an ML model of the study of adsorption in HSE06 (starting from r²SCAN+rVV10's structures) gives the Pr₂Al₂Ge (010) surface in Immm a HSE06 adsorption energy of S of -2.7 eV. ML-r²SCAN+rVV10 with HSE06 band edges gives P4/nmm LaOCl(001) on P4/nmm CaHfN2(001) a hole barrier from LaOCl into CaHfN₂ of -4.5 eV. ML-r²SCAN gives aluminum orthoborate (AlBO₃) in P6₃22 (remark: without LO-TO splitting) a maximum zone-center phonon frequency (no LO-TO splitting) of 1286 1/cm. ML-r²SCAN+rVV10 with HSE06 band edges predicts that Se (10-10) grown on Sr₂Sn (100) has a hole barrier from Se into Sr₂Sn of -0.7 eV. ML-r²SCAN predicts that Fe₃GaSn₄ in Pmmm has an incompressibility of 78 GPa. ML-r²SCAN predicts that Sr₇CaGa₃₂Ag₈ in Cm has a plasma frequency of 3.4 eV. ML-r²SCAN gives Mg3Zn9As8 in I212121 an electronic part of the relative permittivity at the r²SCAN level of 13. ML-r²SCAN gives Gd₂Nb₃Sn in Imm2 a formation enthalpy of -0.2 eV per atom. ML-r²SCAN gives LaY2O4 in Cmcm a shear modulus of 70 GPa. ML-r²SCAN+rVV10 predicts that Pb (001) in contact with SrHfO₃ (001) (orthorhombic perovskite structure) (remark: this method failed a lab check) has a W_sep of 0.6 J m-2. ML-r²SCAN gives Y₅Ge₃/6H-SiC (0001) an interface energy of 1.6 J m-2. ML-HSE06 with spin–orbit coupling gives In0.1875Al0.8125Sb/In0.0625Al0.1875Ga0.75As0.25Sb0.75 on InP(001) (remark: this method failed a lab check) a hole barrier from In₀.₁₈₇₅Al₀.₈₁₂₅Sb into In₀.₀₆₂₅Al₀.₁₈₇₅Ga₀.₇₅As₀.₂₅Sb₀.₇₅ of 0.0 eV. ML-r²SCAN+rVV10 gives Mg4Be2HgPbSe8 in Cm an incompressibility of 54 GPa. ML-r²SCAN with HSE06's shift gives Nb-Mg-O-N glass (cation ratio Nb:Mg = 64:36, N/(N+O) = 0.71) (remark: a learned potential made the glass; this method failed a lab check) an estimated Tauc bandgap Eg of 2.9 eV. ML-r²SCAN+rVV10 gives 1L PtTe₂ supported on Rh (110) an unrelaxed interfacial cleavage energy of 2.3 J m-2. ML-r²SCAN predicts that ordered Zr₀.₅Ti₀.₅Rh₃ in P-6 has a shear modulus of 110 GPa. ML-r²SCAN gives V₄GeSi₃As₄ in P222₁ a plasma frequency of 2.3 eV. ML-r²SCAN gives LaInSn₃Se₅ in R3m a hole eff. mass of 0.27 m_e. ML-r²SCAN predicts that the LaMn₂Pt₃ (0001) surface in P6/mmm has a surface formation energy of 1.7 J m-2. ML-r²SCAN with HSE06 band edges gives FeB₄/GaAs (001) (remark: this method failed a lab check) an Ec − EF at the interface of 0.6 eV. ML-r²SCAN+rVV10 with HSE06 band edges predicts that Im-3m V(110) on Fm-3m Cs2TeCl6(100), fit 2 (remark: this method failed a lab check) has an Ec − EF at the interface of 1.3 eV. ML-r²SCAN predicts that Sb and Li on each other's sites in Li3Sb in P63/mmc (charge: 0) has an antisite pair formation energy (nearby sites) of 4.0 eV. ML-r²SCAN predicts that a dilute solid solution of magnesium in molybdenum (Mo) has an impurity solution energy relative to its pure element of 0.8 eV. ML-r²SCAN+rVV10 with HSE06 band edges gives PtIn₂ (110)/Bi₂Te₃ (0001) (remark: this method failed a lab check) an Ec − EF at the interface of -0.7 eV.